Properties predicted by machine learning

compound & symmetry & case & theory & surface energy γ [J/m^2] \\
\hline
LaMnSO$_6$ & P312 & (10$\bar{1}$2) surface plane & ML-r²SCAN+U & 0.67 \\